Learned estimates of DFT results for real and hypothetical materials (not calculations)

Task: estimate the ML-r2SCAN result for Fe2Ca2OS2F2 (I4/mmm, tetragonal) (300 K).
Answer: isotopically pure lattice thermal conductivity 3.2 W/(m K)

Q: What does ML-r2SCAN give for Ga8SbAs7 (C2, monoclinic) (300 K)?
A: The isotopically pure lattice thermal conductivity is 25.1 W/(m K).

Q: What does ML-r2SCAN give for TiAg2SnF12 (P-1) (at 300 K)?
A: The isotopically pure lattice thermal conductivity is 1.29 W/(m K).

Task: estimate the ML-r²SCAN+rVV10 result for ReTaTe4 (Pmma, orthorhombic) (temperature: 300).
Answer: mean lattice thermal conductivity with one isotope of each element at 300 K by the Boltzmann equation in r2SCAN 12.2 W/(m K)

Q: What does ML-r2SCAN give for V3Na2As3O16 (Cmm2, orthorhombic) (300 K)?
A: The isotopically pure lattice thermal conductivity is 2.28 W/(m K).

Task: estimate the ML-r2SCAN result for VSm3O7 (C2/m, monoclinic) (temperature: 300).
Answer: mean lattice thermal conductivity with one isotope of each element at 300 K by the Boltzmann equation in r2SCAN 2.17 W/(m K)

Task: estimate the ML-r2SCAN result for Ta3Bi2N7 (P-42_1m, tetragonal) (temperature: 300).
Answer: mean lattice thermal conductivity with one isotope of each element at 300 K by the Boltzmann equation in r2SCAN 2.94 W/(m K)

Task: estimate the ML-r2SCAN result for Rb3LaAc2O6 (C2/m) (at 300 K).
Answer: isotopically pure lattice thermal conductivity 2.45 W/(m K)

Task: estimate the ML-r2SCAN result for IrCuTm2O8 (Cmmm, orthorhombic) (300 K).
Answer: isotopically pure lattice thermal conductivity 8.5 W/(m K)

Q: What does ML-r²SCAN+rVV10 give for Zn5Te4S (P3m1) (at 300 K)?
A: The isotopically pure lattice thermal conductivity is 7.7 W/(m K).

Task: estimate the ML-r2SCAN result for NaGeSiN3 (P21).
Answer: mean lattice thermal conductivity with one isotope of each element at 300 K by the Boltzmann equation in r2SCAN 36 W/(m K)

Task: estimate the ML-r2SCAN result for Zr3RbBO9 (P2/c, monoclinic) (300 K).
Answer: isotopically pure lattice thermal conductivity 2.30 W/(m K)

Task: estimate the ML-r2SCAN result for PaYbRa2O6 (I-4, tetragonal) (300 K).
Answer: isotopically pure lattice thermal conductivity 2.52 W/(m K)

Q: What does ML-r2SCAN give for Ag3TmCl6 (R-3, rhombohedral) (300 K)?
A: The isotopically pure lattice thermal conductivity is 0.35 W/(m K).

Q: What does ML-r2SCAN give for RuHfK2H6 (P-3m1, trigonal) (300 K)?
A: The isotopically pure lattice thermal conductivity is 4.8 W/(m K).

Task: estimate the ML-r²SCAN+U result for LaZnAl11O19 (P63mc) (at 300 K).
Answer: isotopically pure lattice thermal conductivity 6.3 W/(m K)

Task: estimate the ML-r2SCAN result for NiSeO4 (Fmm2) (at 300 K).
Answer: isotopically pure lattice thermal conductivity 5.6 W/(m K)

Q: What does ML-r2SCAN give for FeCu2SiSe4 (I-42m, tetragonal) (300 K)?
A: The isotopically pure lattice thermal conductivity is 6.1 W/(m K).

Task: estimate the ML-r2SCAN result for HfIn3Cu5Te6S3 (P-4) (temperature: 300).
Answer: mean lattice thermal conductivity with one isotope of each element at 300 K by the Boltzmann equation in r2SCAN 3.3 W/(m K)

Task: estimate the ML-r²SCAN+U result for V3Ni15P6Pb3O40 (C2/m, monoclinic) (300 K).
Answer: isotopically pure lattice thermal conductivity 2.44 W/(m K)

Task: estimate the ML-r2SCAN result for PdHfCo2Bi2 (I-42d) (at 300 K).
Answer: isotopically pure lattice thermal conductivity 6.2 W/(m K)

Task: estimate the ML-r²SCAN+rVV10 result for CoMgSe2 (P-4m2, tetragonal) (300 K).
Answer: isotopically pure lattice thermal conductivity 19.0 W/(m K)

Q: What does ML-r2SCAN give for RbNaCaLuSc3O8 (P1)?
A: The mean lattice thermal conductivity with one isotope of each element at 300 K by the Boltzmann equation in r2SCAN is 4.6 W/(m K).

Q: What does ML-r²SCAN+rVV10 give for Al2ZnTe2Se2 (P1, triclinic) (300 K)?
A: The isotopically pure lattice thermal conductivity is 7.8 W/(m K).